Ta2Se/single-layer MoSSe (Se side down) junction | ML-r2SCAN+rVV10 | Wad (unrelaxed): 0.34 J/m2
RbNaBe2P2 [P4mm] | ML-r2SCAN+rVV10 | hole effective mass: 0.59 m_0